Surrogate-model predictions

Calculations on one N atom in place of a host Se atom next to the Ge_Zn substitutional defect in zinc-blende ZnSe with surrogate HSE06 yield a binding energy of the -1 complex of 0.5 eV.
Calculations on Hf occupying one Si site as a nearest neighbour of the Si monovacancy in beta-Si3N4 with ML-predicted HSE06 yield a neutral complex dissociation energy of 1.34 eV.